These calculated values have been blurred a little, so none is exact

## hexagonal BN, 1NN complex of an empty B lattice site with substitutional C on the B site
approximate HSE06 results
0/-1 level, VBM-referenced: 2.53 eV

## monoclinic ZrO2, complex of a Sc atom occupying a Zr site and Si replacing a Zr atom
approximate HSE06 results
remark: some electrons of Sc_Zr–Si_Zr(-2) may be the host's own
-1/-2 level, VBM-referenced: 4.82 eV

## o-HfO2 [Pca21], oxygen vacancy beside magnesium substituting for hafnium
approximate HSE06 results
remark: the host may rearrange around Mg_Hf–v_O(+2)
transition level above valence band (+2/0): 0.88 eV

## wurtzite GaN, nearest-neighbor pair of the gallium vacancy and zinc in place of one gallium atom
approximate HSE06 results
remark: Zn_Ga–v_Ga can rearrange into a lower defect
energy of the -2/-3 transition above the valence band top: 2.09 eV

## diamond cubic Si [Fd-3m], Si vacancy
approximate HSE06 results
remark: the host may rearrange around v_Si(-2)
position of the -1/-2 level above the VBM: 0.32 eV